Machine-learning estimates, not calculations

## Fm-3m HoN(100) on P42/mnm SnO2(100)
surrogate r²SCAN+rVV10 results
work of separation: 1.06 J/m²

## TiIr3(100)/Ti6Ge5(010) stack
surrogate r²SCAN+rVV10 results
work of separation: 4.67 J/m²

## P-3m1 MgI2(0001) on P42/mnm MnO2(110)
surrogate r²SCAN+rVV10 results
work of separation: 0.3 J/m²

## LaMg3(110)/ZrS(001) stack
surrogate r²SCAN+rVV10 results
work of separation: 1.01 J/m²

## SrZrN2(10-14)/BeS(110) stack
surrogate r²SCAN+rVV10 results
work of separation: 1.03 J/m²

## Rh2P(110)/TaN(11-20) (P-62m) stack
surrogate r²SCAN+rVV10 results
work of separation: 1.9 J/m²

## Gd2BiO2(001)/Ni(110) stack
surrogate r²SCAN+rVV10 results
work of separation: 2.96 J/m²

## HfW2(111)/FeBO3(0001) stack
surrogate r²SCAN+rVV10 results
remark: this method failed a lab check: work of separation
work of separation: 3.03 J/m²